Estimated by a model fitted to DFT

We ran ML-predicted HSE06 on Sr occupying one Hf site with the Cr_i defect as its nearest neighbour in monoclinic HfO2 (remark: shallow levels aren't counted) and found that its 0/-1 level below the conduction band minimum is 2.39 eV.
We ran ML-HSE06 on interstitial silicon beside arsenic substituting for silicon in quartz (SiO2) [P3221] (remark: shallow levels aren't counted) and found that its depth of the +1/-1 level below the CBM is 1.89 eV.
We ran ML-estimated HSE06 on Ca on C's site next to Sn on Si's site in 4H-SiC and found that its binding energy, neutral complex from neutral partners is 0.6 eV.
We ran ML-estimated HSE06 on the first-neighbour pair formed by a single Cl atom replacing O and the O interstitial in α-Al2O3 and found that its binding energy with the Fermi level at the valence band's top is -0.02 eV.
When Zr interstitial with charge 0 in Si [Fd-3m] (diamond-cubic) is calculated with estimated r2SCAN, the migration energy is 2.18 eV.